Estimates, from a fitted model

For each compound: ML-estimated Poisson's ratio; ML-estimated Debye temperature Θ_D [K]
Mn₃C₂ is 0.25 602
Ho2Ir2Si2N is 0.30 306
Hg₃GePb₂S₇ is 0.30 162
AsI5 is 0.27 101
Zn₂Cd is 0.28 271
Cr₀.₈Mn₀.₂NiSi is 0.28 484
Hf₆V₄Si₇N₃ is 0.22 453
ScGe₁₂ is 0.24 336
Ba₃CrSb₃H is 0.26 175
TiAl₀.₁₉₈N₀.₇₉₂ is 0.22 750
Sc₀.₈Zr₀.₂ is 0.28 325
Nb₃AlC₂ is 0.22 590
K0.94Na0.06O1.87 is 0.34 246
In₃Fe₅O₁₂ is 0.32 503
Ni₂SiH₂O₅ is 0.28 556
SmBS₃O₁₂ is 0.25 377
CuO₇Ti₃ is 0.33 577
hexagonal Ti₀.₉Ga₀.₁ (P6₃/mmc, no. 194) is 0.31 408
ScV₃ is 0.35 309
H5O6I2Cl0.8N0.2 is 0.30 216
BaSm₂Al₂O₇ is 0.24 528
TiSi₀.₅₂N₀.₄₈ is 0.23 675